Surrogate-model predictions

| formula | method | remark | ideal work of separation (W$_{sep}$) [J m-2] |
|---|---|---|---|
| Ta$_{2}$GaC(0001) with a Mo$_{2}$B(001) overlayer | ML-predicted r²SCAN+rVV10 | - | 5.45 |
| GeSe(100) with a Mg$_{2}$PN$_{3}$(100) overlayer | ML-predicted r²SCAN+rVV10 | - | 0.55 |
| tetragonal YSi$_{2}$(001) with a HoHg(110) overlayer | ML-predicted r²SCAN+rVV10 | - | 2.13 |
| NdCuS$_{2}$(001) with a LaGa$_{2}$(0001) overlayer | ML-predicted r²SCAN+rVV10 | this method failed a lab check: work of separation | 1.84 |
| CuInTe$_{2}$(110) with a Mg$_{2}$Si(110) overlayer | ML-predicted r²SCAN+rVV10 | - | 1.41 |
| P63/mmc Nb2GaC(0001) on P-3m1 ZrTe2(0001) | ML-predicted r²SCAN+rVV10 | - | 1.98 |
| LiPb(10$\bar{1}$1) with a ZrPtGe(100) overlayer | ML-predicted r²SCAN+rVV10 | - | 2.36 |
| PbSe(111) with a Mo(111) overlayer | ML-predicted r²SCAN+rVV10 | this method failed a lab check: work of separation | 2.34 |